Compound; Space group; Method; Specific heat cv at 298 K [kJ/(kg K)]
monoclinic RbC4O2N2H3Se; C2/m, monoclinic; ML-DFT-r2SCAN; 0.60